Output of a DFT surrogate for possibly hypothetical materials (not calculations):

[ML-r2SCAN+U] SrMo₂(P₂O₇)₂ in C2/c, No. 15, for T = 300 K: lattice thermal diffusivity = 0.68 mm²/s
[ML-r²SCAN] Ra3Gd2SeO9 in P-3m1: electron eff. mass (ab plane) = 0.48 m_0
[ML-r²SCAN] KPbB₅O₉ in P2₁/c, No. 14: sound velocity vT (shear mode) = 2.47 km/s
[ML-r2SCAN shifted to the HSE06 gap] neodymium niobium oxide (NdNbO₄) in C2/c, No. 15: zero-frequency electronic refractive index = 2.08